| crystal | symmetry | case | functional | remark | result |
|---|---|---|---|---|---|
| monolayer BiOCl supported on In (101) | - | - | ML-r2SCAN+rVV10 | - | work of separation without relaxation 0.3 J/m² |
| AgSn3Te4 | Pm-3m | - | ML-r2SCAN+D4 | - | heat of formation -0.2 eV/atom |
| Ru7B3 (0001) deposited on HfS2 (0001) | - | - | ML-r2SCAN+rVV10 with HSE06 band edges | this method failed a lab check | n-type Schottky barrier 0.3 eV |
| Ca2P2S6 | C2/m | Li(Ca) | ML-r2SCAN+rVV10 with HSE06 band edges | further charges may be stable | trap level Et − Ev (+/0) 0.5 eV |
| PtP2 (100) deposited on Cd2GeAs4 (001) | - | - | ML-r2SCAN+rVV10 with HSE06 band edges | - | VBM of PtP2 relative to Cd2GeAs4 -0.5 eV |
| GaAl5Mn3TaC6 | C2/m | - | ML-DFT-r2SCAN | - | ωp 2.3 eV |
| Rh4MgKAs4 | Cmmm | - | ML-DFT-r2SCAN | - | incompressibility 60 GPa |
| monolayer GeSe supported on NbC (100) | - | - | ML-r2SCAN+rVV10 | - | work of separation without relaxation 0.8 J/m² |
| CeO2 (111) deposited on AlPO4 (0001) | - | - | ML-r2SCAN+rVV10 with HSE06 band edges | - | VBM of CeO2 relative to AlPO4 0.5 eV |
| melt-quenched amorphous Si–Sc–Y–O–N (19 at.% Si, 18.2 at.% Sc, 3.2 at.% Y, 38.1 at.% O and 21.4 at.% N) | - | - | ML-DFT-r2SCAN | a learned potential made the glass | estimated bandgap energy with band tails included 3.2 eV |
| Pd4AgAu3 | I4/mmm | - | ML-DFT-r2SCAN | - | heat of formation -0.1 eV/atom |
| In0.3125Al0.5Ga0.1875As0.1875P0.8125/In0.1875Ga0.8125As0.75Sb0.25 on GaSb(001) | - | - | ML-HSE06 + SOC | this method failed a lab check | CBM of In0.1875Ga0.8125As0.75Sb0.25 relative to In0.3125Al0.5Ga0.1875As0.1875P0.8125 -0.5 eV |
| Cu2MoO6 | P42/mnm | - | ML-r2SCAN+U | - | incompressibility 198 GPa |
| mullite-type Al4Bi2O9 | - | - | ML-r2SCAN, quasi-harmonic to first order | - | mean linear thermal expansion coefficient at 300 K from r2SCAN 5 ×10⁻⁶ K⁻¹ |
| In2Er4Ge3O15 | P-1 | - | ML-DFT-r2SCAN | 4f levels left out | estimated bandgap 3.5 eV |
| Y3Se2 | R-3c | - | ML-DFT-r2SCAN | - | shear elastic modulus 31 GPa |
| TbAl8V2Pt4 | P2/c | - | ML-DFT-PBEsol | - | incompressibility 149 GPa |
| Ba2LiBrO6 | Fm-3m | at 300 K | ML-DFT-r2SCAN | - | lattice contribution to thermal conductivity in the isotopically pure limit 4 W/(m K) |
| Al5Sc7N14 | Cmcm | - | ML-DFT-PBEsol | - | incompressibility 188 GPa |
| zinc thioaluminate (ZnAl2S4) | Fd-3m | Si(Al) | ML-r2SCAN with HSE06 band edges | further charges may be stable | trap level Et − Ev (+/0) 2.7 eV |
| melt-quenched amorphous Ti–Ga–Nb–O (23.6 at.% Ti, 7.9 at.% Ga, 2.7 at.% Nb and 65.8 at.% O) | - | - | ML-r2SCAN+rVV10 | a learned potential made the glass | tensile modulus 116 GPa |
| double perovskite HoNaCs2Cl6 | - | - | ML-r2SCAN+rVV10 | - | hole effective mass 2.4 m_e |
| ordered MgIn0.2Al1.8Se4 | P1 | (425) slab | ML-r2SCAN+rVV10 | - | surface energy per unit area 0.7 J/m² |
| Ag2SrAsS4 | I222 | (100) slab | ML-DFT-r2SCAN | - | surface energy per unit area 0.3 J/m² |